Estimated by a model fitted to DFT

Formula; Space group; System; Theory; Remark; Result
hafnon (HfSiO4); -; (Al_Si–Mg_Si) defect complex; ML-hybrid DFT (HSE06); shallow levels aren't counted; (0/-1) charge transition level above the VBM 1.06 eV
2H-MoS2; P63/mmc; Al on Mo's site next to F on S's site; ML-estimated hybrid DFT (HSE06); shallow levels aren't counted; (0/-1) charge transition level above the VBM 0 eV
3C-SiC; F-43m; Pd on C's site next to interstitial H; ML-hybrid DFT (HSE06); shallow levels aren't counted; (+1/0) charge transition level above the VBM 1.02 eV
rutile SnO2; P42/mnm; P on Sn's site next to Se on O's site; surrogate hybrid DFT (HSE06); shallow levels aren't counted; (+5/+3) charge transition level above the VBM 0.4 eV
zinc-blende GaP; -; (Mo_Ga–P_Ga) defect complex; ML-hybrid DFT (HSE06); shallow levels aren't counted; (+2/+1) charge transition level above the VBM 0.69 eV
α-quartz SiO2; -; (P_O–Cu_i) defect complex; surrogate hybrid DFT (HSE06); shallow levels aren't counted; (+2/+1) charge transition level above the VBM 1.34 eV
polar orthorhombic HfO2; Pca2_1; (I_O–Y_Hf) defect complex; ML-estimated hybrid DFT (HSE06); shallow levels aren't counted; (+2/0) charge transition level above the VBM 1.22 eV
hexagonal GaN; -; (P_N–Re_Ga) defect complex; ML-estimated hybrid DFT (HSE06); shallow levels aren't counted; (+2/+1) charge transition level above the VBM 1.59 eV
cubic BAs; F-43m; (Ge_B–Si_B) defect complex; ML-estimated hybrid DFT (HSE06); shallow levels aren't counted; (+1/0) charge transition level above the VBM 1.81 eV
beta-Si3N4; P63/m; As on N's site next to interstitial Be; ML-hybrid DFT (HSE06); shallow levels aren't counted; (0/-2) charge transition level above the VBM 5.19 eV
sapphire (Al2O3); -; (Li_Al–Cl_i) defect complex; ML-predicted hybrid DFT (HSE06); shallow levels aren't counted; (-2/-3) charge transition level above the VBM 5.49 eV
Si-I; -; (Fe_i–Mn_i) defect complex; ML-hybrid DFT (HSE06); shallow levels aren't counted; (+2/+1) charge transition level above the VBM 0.34 eV
cubic CaF2; -; (N_F–F_i) defect complex; ML-predicted hybrid DFT (HSE06); shallow levels aren't counted; (+4/+3) charge transition level above the VBM 0.1 eV
baddeleyite (ZrO2); -; (Hf_Zr–S_O) defect complex; ML-estimated hybrid DFT (HSE06); shallow levels aren't counted; (0/-1) charge transition level above the VBM 5.07 eV
β-Ga2O3; C2/m; Mo on Ga's site next to Zn on Ga's site; surrogate hybrid DFT (HSE06); shallow levels aren't counted; (0/-1) charge transition level above the VBM 3.6 eV
wurtzite AlN; P63mc; Cl on N's site next to Ti on Al's site; ML-predicted hybrid DFT (HSE06); shallow levels aren't counted; (+1/0) charge transition level above the VBM 5.1 eV